# Estimates from a network trained on simulations

We ran ML-r²SCAN+rVV10 on ML PbI2 contacted by HfN(100) and found that its unrelaxed work of separation is 1.74 J/m². When ML BiOCl contacted by Ti(11-20) is calculated with ML-r²SCAN+rVV10, the unrelaxed work of separation is 4.32 J/m². We ran ML-r²SCAN+rVV10 on ML TiS3 contacted by Rh(111) and found that its unrelaxed work of separation is 2.44 J/m². We ran ML-r²SCAN+rVV10 on ML α-In2Se3 (octahedral In down) contacted by NbN(100) and found that its unrelaxed work of separation is 1.88 J/m². We ran ML-r²SCAN+rVV10 on ML MoS2 contacted by RuO2(110) and found that its unrelaxed work of separation is 0.41 J/m². We ran ML-r²SCAN+rVV10 on ML GaTe contacted by Sc(10-10) and found that its unrelaxed work of separation is 4.79 J/m². When ML GaSe contacted by AuIn2(111) is calculated with ML-r²SCAN+rVV10, the unrelaxed work of separation is 0.30 J/m². When monolayer MoSSe (Se side down) on Y(10-10) is calculated with ML-r²SCAN+rVV10, the unrelaxed work of separation is 1.78 J/m². We ran ML-r²SCAN+rVV10 on monolayer α-In2Se3 (octahedral In down) on Ni(110) and found that its unrelaxed work of separation is 3.04 J/m². We ran ML-r²SCAN+rVV10 on monolayer GaSe on TiSe2 and found that its unrelaxed work of separation is 0.25 J/m². When ML MoTe2 contacted by Ti3C2Cl2 is calculated with ML-r²SCAN+rVV10, the unrelaxed work of separation is 0.26 J/m². When ML SnS contacted by IrO2(110) is calculated with ML-r²SCAN+rVV10, the unrelaxed work of separation is 2.58 J/m². We ran ML-r²SCAN+rVV10 on ML MoTe2 contacted by Bi(01-12) and found that its unrelaxed work of separation is 0.36 J/m². When ML WSe2 contacted by NiAl(110) is calculated with ML-r²SCAN+rVV10, the unrelaxed work of separation is 0.57 J/m². We ran ML-r²SCAN+rVV10 on ML BiOBr contacted by ZrTe2 and found that its unrelaxed work of separation is 0.21 J/m². We ran ML-r²SCAN+rVV10 on ML BiOBr contacted by Au(100) and found that its unrelaxed work of separation is 0.41 J/m². We ran ML-r²SCAN+rVV10 on ML InSe contacted by NiSi2(111) and found that its unrelaxed work of separation is 0.30 J/m². We ran ML-r²SCAN+rVV10 on ML MoS2 contacted by Y(0001) and found that its unrelaxed work of separation is 2.11 J/m². When ML α-In2Se3 (tetrahedral In down) contacted by HfN(100) is calculated with ML-r²SCAN+rVV10, the unrelaxed work of separation is 2.12 J/m². We ran ML-r²SCAN+rVV10 on ML phosphorene contacted by TiN(100) and found that its unrelaxed work of separation is 0.93 J/m². We ran ML-r²SCAN+rVV10 on ML GaSe contacted by ZrSiSe and found that its unrelaxed work of separation is 0.26 J/m². We ran ML-r²SCAN+rVV10 on ML MoSSe (S side down) contacted by Pb(110) and found that its unrelaxed work of separation is 0.48 J/m². When monolayer MoS2 on W(110) is calculated with ML-r²SCAN+rVV10, the unrelaxed work of separation is 1.91 J/m². When ML MoSi2N4 contacted by Td-WTe2 is calculated with ML-r²SCAN+rVV10, the unrelaxed work of separation is 0.26 J/m².